Formula  Symmetry  Method  Maximum phonon frequency [cm^-1]
tetragonal Ba2FeSi2O7  P-42_1m  ML-r2SCAN+U  1040
LaMg2ZnP3  P63/mmc  ML-r²SCAN  403
monoclinic Th3UTaMn6O23  Cc  ML-r2SCAN+U  828
orthorhombic Ba2CrS4  Pnma  ML-r2SCAN+rVV10  485